A fitted model's guesses for materials that may not exist (not simulated directly)

HfTcMo3IrPd (01-18) in R-3m, rhombohedral
functional: ML-DFT-r2SCAN
surface energy: 2.5 J/m²

La4Ag3Zn in I4/mmm
functional: ML-DFT-r2SCAN
shear modulus: 18 GPa